Ca3Zn4Cr6Si3Ge2 (I4mm, No. 107) by ML-r2SCAN → r.m.s. Fermi speed 3.24 ×10⁵ m/s
Al3Co3Cu4 (C2/m, No. 12) by ML-r2SCAN → r.m.s. Fermi speed 5.03 ×10⁵ m/s
In2Ag3Si (Fmmm, No. 69) by ML-r2SCAN → r.m.s. Fermi speed 9.0 ×10⁵ m/s
Ni2Ge (P63/mmc) by ML-r2SCAN → r.m.s. Fermi speed 4.58 ×10⁵ m/s
Mg3Nb9Fe2Cu4 (Cm, No. 8) by ML-r2SCAN → r.m.s. Fermi speed 2.11 ×10⁵ m/s
Ba6Rh3Bi (P2_1/c, No. 14) by ML-r2SCAN → r.m.s. Fermi speed 2.23 ×10⁵ m/s
Gd3Lu5Fe2Sb7 (P2/m, No. 10) by ML-r2SCAN → r.m.s. Fermi speed 2.93 ×10⁵ m/s
Pt2Ni3 (I4/mmm, No. 139) by ML-r2SCAN → r.m.s. Fermi speed 4.78 ×10⁵ m/s